Rough figures, taken from calculations and perturbed at random

silicon (Si), iron-boron pair (Fe_{i}–B_{Si}) by approximate HSE06 -> binding energy of the complex (neutral pair from neutral constituents, positive = bound) 1.58 eV
gallium arsenide (GaAs), lithium-nitrogen pair (Li_{i}–N_{As}) by approximate HSE06 -> binding energy of the complex (N_{As} (q = 0) + Li_{i} (q = +1) ⇌ (N_{As}–Li_{i}) (q = +1), positive = bound) -0.49 eV
tungstenite (tungsten disulfide) (P63/mmc, no. 194), vacancy-oxygen pair (v_{W}–O_{S}) by approximate HSE06 -> binding energy of the complex (O_{S} (q = 0) + v_{W} (q = -2) ⇌ (O_{S}–v_{W}) (q = -2), positive = bound) 0.87 eV
wurtzite ZnO (P63mc), Mg on Zn's site next to N on O's site by approximate HSE06 -> binding energy of the complex (neutral pair from neutral constituents, positive = bound) -0.36 eV